Crystal; Space group; Theory; Onset of direct absorption at 10 per μm [eV]
orthorhombic MgBeSb4; F222, No. 22; ML-r2SCAN+rVV10 shifted to the HSE06 gap; 1.62
monoclinic RbRa2AlBi2F14; C2/c, No. 15; ML-r2SCAN shifted to the HSE06 gap; 6.74